Machine-learning estimates, not calculations

formula; functional; work of interfacial separation [J/m²]
I41md TaAs(101) on Immm Nb3B4(001); ML-estimated r2SCAN+rVV10; 3.7
AlSb (110) deposited on ZnRh2O4 (110); ML-estimated r2SCAN+rVV10; 2.9